## glassy Si₀.₅₁La₀.₄₉OxNy (N/(N+O) = 0.08)
an ML model of a learned potential results
mass density: 4.6 g/cm3

## SnSiVO6 (P42nm)
ML-r2SCAN+U results
remark: without LO-TO splitting
ω_max(Γ): 847 1/cm

## La₅Y₄LuCu₂O₁₆ (P1), V(O), in the growth that favours it most
ML-r2SCAN with HSE06 band edges results
remark: further charges may be stable
ΔHf (EF = E_VBM + Eg/2): 3.3 eV

## Rb2Al2Si3O10 (Fdd2)
ML-r2SCAN results
ε_inf: 2.3